A fitted model's guesses (not calculations)

## PbZn$_{3}$Mg$_{6}$Hf$_{7}$O$_{24}$ (P2$_{1}$/c, no. 14), (012)-oriented surface
ML-r2SCAN meta-GGA results
VBM depth below vacuum: 5.76 eV

## NbLa$_{2}$NaO$_{6}$ (C2/m, no. 12), (001)-oriented surface
ML-r2SCAN meta-GGA results
VBM depth below vacuum: 4.68 eV

## Ag2BeSiSe2O2 (I-4), (110) surface
ML-r2SCAN meta-GGA results
VBM depth below vacuum: 5.87 eV

## Na$_{4}$PuO$_{4}$(OH)$_{3}$·2H$_{2}$O (P$\bar{1}$, no. 2), ($\bar{2}$21)-oriented surface
ML-r2SCAN meta-GGA results
VBM depth below vacuum: 5.67 eV

## AgSbSe$_{2}$ (silver antimony selenide) (Pnma, no. 62), (103)-oriented surface
ML-r²SCAN+rVV10 results
VBM depth below vacuum: 5.25 eV

## CaBa$_{3}$SO$_{9}$ (Cmcm, no. 63), (011)-oriented surface
ML-r2SCAN meta-GGA results
VBM depth below vacuum: 4.08 eV

## SrTl$_{4}$Te$_{3}$ (I4/mcm, no. 140), (001)-oriented surface
ML-r²SCAN+rVV10 results
VBM depth below vacuum: 4.47 eV

## Nd$_{2}$LaAcSe$_{2}$O$_{4}$ (Cmcm, no. 63), (130)-oriented surface
ML-r2SCAN meta-GGA results
remark: 4f levels left out
VBM depth below vacuum: 4.04 eV

## Ta2Fe2SnPo (I-42d), (110) surface
ML-r2SCAN meta-GGA results
VBM depth below vacuum: 4.19 eV

## Bi$_{2}$TlO$_{4}$ (R3m, no. 160), (01$\bar{1}$5)-oriented surface
ML-r2SCAN meta-GGA results
VBM depth below vacuum: 4.86 eV

## MoLi$_{3}$N$_{3}$ (Cc, no. 9), (22$\bar{1}$)-oriented surface
ML-r2SCAN meta-GGA results
VBM depth below vacuum: 4.21 eV

## CdLiPO$_{4}$ (P$\bar{1}$, no. 2), (101)-oriented surface
ML-r2SCAN meta-GGA results
VBM depth below vacuum: 6.61 eV

## PtLa$_{2}$SrO$_{5}$ (P4/mbm, no. 127), (201)-oriented surface
ML-r2SCAN meta-GGA results
VBM depth below vacuum: 3.98 eV

## Rb2UO4 (I4/mmm), (001) surface
ML-r²SCAN+rVV10 results
VBM depth below vacuum: 3.83 eV

## In$_{2}$Se$_{2}$S (C2/m, no. 12), (31$\bar{1}$)-oriented surface
ML-r2SCAN meta-GGA results
VBM depth below vacuum: 6.17 eV

## GeMnO$_{4}$ (P2/c, no. 13), (021)-oriented surface
ML-r2SCAN meta-GGA results
VBM depth below vacuum: 7.58 eV

## Ag3TaTe4 (I-4c2), (110) surface
ML-r2SCAN meta-GGA results
VBM depth below vacuum: 4.72 eV

## SrZrO$_{3}$ (SZO) (Pm$\bar{3}$m, no. 221), (211)-oriented surface
ML-r²SCAN+rVV10 results
VBM depth below vacuum: 5.56 eV

## MnCs$_{2}$SbCl$_{6}$ (Fm$\bar{3}$m, no. 225), (111)-oriented surface
ML-r2SCAN meta-GGA results
VBM depth below vacuum: 4.97 eV

## ClF$_{5}$ (chlorine pentafluoride) (I4, no. 79), (120)-oriented surface
ML-r2SCAN meta-GGA results
VBM depth below vacuum: 9.51 eV

## Na$_{2}$Re$_{6}$Ge$_{5}$Pb$_{2}$O$_{25}$ (P$\bar{3}$, no. 147), (0001)-oriented surface
ML-r²SCAN+rVV10 results
VBM depth below vacuum: 4.46 eV

## GaBi$_{3}$Te$_{6}$ (Cmc2$_{1}$, no. 36), (110)-oriented surface
ML-r2SCAN meta-GGA results
VBM depth below vacuum: 5.13 eV

## sulvanite-type copper tantalum telluride, (100)-oriented surface
ML-r2SCAN meta-GGA results
VBM depth below vacuum: 4.53 eV

## B$_{8}$SbAs$_{5}$P$_{2}$ (Pbcn, no. 60), (010)-oriented surface
ML-r2SCAN meta-GGA results
VBM depth below vacuum: 4.99 eV